Estimates, from a fitted model

# ML-estimated band gap [eV]; ML-estimated highest phonon frequency [cm⁻¹]; ML-estimated fusion temperature [K]; ML-estimated atomic volume [Å³]
Ca₃Ce₄In₃Fe₃O₁₈ | 1.92, 674, 1880, 12.9
Na₂PbO₂ [C2/c] | 2.61, 528, 1010, 17.1
K₃Ag₉(PS₄)₄ | 2.70, 551, 963, 22
Ag₄PbSe₃ | 0.61, 176, 1017, 23
Mg₄Sc₃N₂Cl₁₁ | 3.99, 597, 1019, 21
In2Hg0.9Cd0.1Se4 | 1.33, 216, 1152, 28
Na0.94Ag0.06InBr4 | 3.55, 238, 590, 33
In₈Te₆.₈S₈.₂ | 1.34, 301, 1015, 27
Zr₁.₀₅Ta₀.₉₅N₃.₀₃O₀.₁₂ | 1.70, 828, 2279, 11.3
HoBrO | 5.61, 517, 1703, 19.9
Tl₀.₉₆Ag₀.₀₄FeSe₂ [C2/m] | 0.57, 270, 932, 26
Ba₅Ti₉O₂₃ | 3.38, 845, 1905, 12.8
Na0.93Al0.9Sn0.07Se2 | 3.10, 410, 1070, 25
InTeCl | 2.37, 264, 814, 32
Tl₈Se₄Te₉Hg₃ | 0.51, 184, 773, 31
Ca₀.₀₆Ba₀.₉₄BrI | 5.45, 140, 1033, 37